Approximate values from a learned model for real and hypothetical materials

We ran ML-r2SCAN meta-GGA on HoPt2 [I4/mmm] and found that its interband ε2 at 2 eV is 22.3.